Estimated by a model fitted to DFT

Task: estimate the ML-estimated r²SCAN+rVV10 result for the ScNi₂ (111) [Fd-3m]/RbPrSe₂ (10-11) [R-3m] interface (remark: this method failed a lab check: work of separation).
Answer: work of separation (WoS) 1.12 J/m²

Q: What does ML-estimated r²SCAN+rVV10 give for the TiSi₂ (001) [Cmcm]/Ac (111) [Fm-3m] interface?
A: The work of separation (WoS) is 2.29 J/m².

Q: What does ML-estimated r²SCAN+rVV10 give for the LiTl (111) [Pm-3m]/CuI (0001)B [P6₃mc] interface (remark: this method failed a lab check: work of separation)?
A: The work of separation (WoS) is 0.47 J/m².

Q: What does ML-estimated r²SCAN+rVV10 give for the Au (111) [Fm-3m]/K₂PtCl₄ (001) [P4/mmm] interface (remark: this method failed a lab check: work of separation)?
A: The work of separation (WoS) is 0.25 J/m².

Q: What does ML-estimated r²SCAN+rVV10 give for the LiTl (100) [Pm-3m]/Ni₃Se₂ (10-11) [R32] interface?
A: The work of separation (WoS) is 1.44 J/m².

Task: estimate the ML-estimated r²SCAN+rVV10 result for the Ta (100) [Im-3m]/Ta₂Se₃ (10-1) [P2₁/m] interface.
Answer: work of separation (WoS) 2.31 J/m²

Q: What does ML-estimated r²SCAN+rVV10 give for the Pd₃Sn (110) [Pm-3m]/SrTiN₂ (001) [P4/nmm] interface (remark: this method failed a lab check: work of separation)?
A: The work of separation (WoS) is 1.95 J/m².

Task: estimate the ML-estimated r²SCAN+rVV10 result for the Er (0001) [P6₃/mmc]/NiSi (111) [Pnma] interface.
Answer: work of separation (WoS) 3.89 J/m²

Q: What does ML-estimated r²SCAN+rVV10 give for the PtAs₂ (110) [Pa-3]/Li₂Se (110) [Fm-3m] interface?
A: The work of separation (WoS) is 0.98 J/m².

Q: What does ML-estimated r²SCAN+rVV10 give for La(001) on ZrSiO4(101) (zircon structure) (remark: this method failed a lab check: a work of adhesion's change between two substrates)?
A: The interfacial cleavage energy is 1.88 J/m².

Q: What does ML-estimated r²SCAN+rVV10 give for the IrGe₄ (10-11) [P3₁21]/Mo (100) [Im-3m] interface?
A: The work of separation (WoS) is 4.04 J/m².

Task: estimate the ML-estimated r²SCAN+rVV10 result for a Ga (010)/YSi (010) stack (remark: this method has passed no lab check, and failed one on pairs that react).
Answer: interfacial cleavage energy 1.9 J/m²